Properties predicted by machine learning for known or invented materials (not first-principles results).

formula & symmetry & case & method & remark & result \\
\hline
ZrNCl monolayer/In (001) interface & - & - & ML-r2SCAN+rVV10 & - & unrelaxed work of separation W$_{sep}$ 0.3 J m⁻² \\
Nd$_{0.9}$Nb$_{0.1}$O$_{1.6}$ gate dielectric on GaN & - & - & ML-r2SCAN with hybrid band edges & a learned potential made the glass; this method failed a lab check; 4f levels left out & conduction band offset (Nd$_{0.9}$Nb$_{0.1}$O$_{1.6}$ relative to GaN) 1.5 eV \\
CrO$_{4}$Pd & Cmcm & - & ML-DFT (r2SCAN) & - & CBM effective mass 2.1 m₀ \\
Fm-3m BaF2(110) on Pmc21 InGaN2(100) [wurtzite (11-20)] & - & - & ML-r2SCAN+rVV10 & this method failed a lab check & W$_{sep}$ 0.9 J m⁻² \\
In$_{2}$Rb$_{2}$Sb$_{3}$ & P2$_{1}$/c & - & ML-r2SCAN+rVV10 & - & CBM effective mass 0.3 m₀ \\
Se$_{5}$Sr$_{2}$Y$_{2}$ & P2$_{1}$/m & - & ML-r2SCAN+rVV10 & - & predicted band gap 1.7 eV \\
MgS$_{2}$Se & Aem2 & - & ML-r2SCAN+rVV10 & - & CBM effective mass 0.4 m₀ \\
amorphous Ga55Al31Si14 oxide & - & - & ML-r2SCAN with HSE06's shift & a learned potential made the glass; this method failed a lab check & predicted Tauc gap 4.1 eV \\
ZnNiIr2 & P4/mmm & - & ML-DFT (r2SCAN) & - & formation energy -0.1 eV/atom \\
tin & Fd$\bar{3}$m & isolated Sr impurity & ML-DFT (r2SCAN) & - & solution energy E$_{sol}$ (elemental solute reference) 0.0 eV \\
non-crystalline Ta$_{2}$O$_{5}$-Al$_{2}$O$_{3}$-MgO (molar ratio 45:35.1:19.8) & - & - & ML-r2SCAN+rVV10 & a learned potential made the glass & energy of formation -3.1 eV/atom \\
non-crystalline Al$_{2}$O$_{3}$-TiO$_{2}$-MgO-SiO$_{2}$ (molar ratio 58.7:15.9:14.3:11.1) & - & - & ML-DFT (r2SCAN) & a learned potential made the glass & ΔE$_{f}$ -3.1 eV/atom \\
MoSi$_{2}$N$_{4}$ monolayer/IrO$_{2}$ (110) interface & - & - & ML-r2SCAN+rVV10 with HSE06 band edges & this method failed a lab check & n-type barrier height 1.6 eV \\
junction between LaGaO$_{3}$ and PbTiO$_{3}$, strained to NdScO$_{3}$ (001) & - & - & an ML model of a dielectric-dependent hybrid + SOC & this method failed a lab check & VBO (LaGaO$_{3}$ − PbTiO$_{3}$) -1.1 eV \\
PdPtScZn & F$\bar{4}$3m & - & ML-DFT (r2SCAN) & - & bulk resistivity at room temperature 16 μΩ-cm \\
NbPt$_{2}$(110) surface & Immm & - & ML-RPBE & - & H adsorption energy (RPBE) -0.2 eV \\
YRh$_{5}$–AlGaN$_{2}$ (0001) interface & - & - & ML-DFT (r2SCAN) & - & interfacial energy σ 0.4 J m⁻² \\
Cr$_{4}$FLa$_{3}$O$_{16}$ & Pmc2$_{1}$ & - & ML-DFT (r2SCAN) & - & low-frequency dielectric constant 10 \\
zinc oxide & Fm$\bar{3}$m & copper in an interstitial position & an ML model of the study of a defect (r2SCAN, against HSE06's band edges) & further charges may be stable & mid-gap defect formation energy in the most favourable chemical-potential limit 2.9 eV \\
SiTe$_{2}$ (0001)/rhombohedral Al$_{2}$O$_{3}$ (0001) interface, lattice match 2 & - & - & ML-r2SCAN+rVV10 with HSE06 band edges & this method failed a lab check & n-type barrier height 5.6 eV \\
ordered GdSi$_{1.5}$Ge$_{1.5}$Ni & C2/m & - & ML-r2SCAN+rVV10 & - & formation energy -0.6 eV/atom \\
LaPtAu2 & P4/mmm & - & ML-DFT (r2SCAN) & - & Drude plasma frequency 5.2 eV \\
MgBa2IrO6 & I4/m & - & ML-DFT (r2SCAN) & - & K$_{0}$ 127 GPa \\
MgBeSeS & R3m & neutral S vacancy, S-rich & ML-DFT (r2SCAN) & - & formation energy 4.8 eV \\